The ML-estimated E_g characteristic of Cd0.8In1.35Er0.75Ag0.1Te4 is 1.53 eV.

The ML-estimated E_g characteristic of Rb0.04Na0.96InTe2O6 is 4.28 eV.

The ML-estimated E_g characteristic of Br4InNaO12 is 5.27 eV.

The ML-estimated E_g characteristic of Sb2Se2.8S0.2 is 1.13 eV.

The ML-estimated E_g characteristic of AgLuMo2O8 is 3.14 eV.

The ML-estimated E_g characteristic of AsCsGa4GeS11 is 2.83 eV.

The ML-estimated E_g characteristic of the europium scandium lithium selenide EuScLiSe3 is 1.36 eV.

The ML-estimated E_g characteristic of Pr0.04La3.96FeSb2S10 is 0.74 eV.

The ML-estimated E_g characteristic of GdCl2.92I0.08 is 4.60 eV.

The ML-estimated E_g characteristic of the magnesium zinc telluride Mg2ZnTe3 is 2.93 eV.

The ML-estimated E_g characteristic of the aluminum gallium fluoride Al0.7Ga0.3F3 is 9.79 eV.

The ML-estimated E_g characteristic of the cesium chromium neodymium sulfide CsCr4.98Nd0.02S8 is 1.43 eV.